Surrogate-model predictions

One C atom in place of a host Si atom and Na at a site normally held by Si on neighbouring sites in α-quartz SiO2 was studied in surrogate HSE06 (remark: shallow levels aren't counted), where its +1/0 charge-state transition energy above the VBM equals 1.44 eV. The Si_O-Ti_Al complex in α-Al2O3 in R-3c was studied in surrogate HSE06 (remark: shallow levels aren't counted), where its location of ε(+1/0) above the valence band edge equals 3.49 eV. Within ML-estimated HSE06, the O_P substitutional defect directly beside Ti occupying one Ga site in zinc-blende GaP in F-43m (remark: shallow levels aren't counted) is found to have a transition level above valence band (-1/-2) of 2.23 eV. Al on Si's site next to Na on Zr's site in ZrSiO4 in I41/amd was studied in estimated HSE06 (remark: shallow levels aren't counted), where its thermodynamic charge transition level (+1/0) from the valence band equals 0.32 eV. Within ML-HSE06, Ca on La's site next to interstitial Na in hexagonal La2O3 (remark: shallow levels aren't counted) is found to have a transition level above valence band (+1/0) of 0.55 eV. Te on Si's site next to interstitial N in 4H-SiC was studied in estimated HSE06 (remark: shallow levels aren't counted), where its ε(+2/+1) above the valence band maximum equals 0.46 eV. Ba on Ge's site next to Sb on Ge's site in rutile GeO2 was studied in ML-estimated HSE06 (remark: shallow levels aren't counted), where its +2/+1 charge-state transition energy above the VBM equals 0.3 eV. A nearest-neighbor pair of interstitial iron and a Ti_Mo substitution in 2H-MoS2 in P63/mmc was studied in ML-predicted HSE06 (remark: shallow levels aren't counted), where its 0/-1 level, VBM-referenced equals 1.12 eV.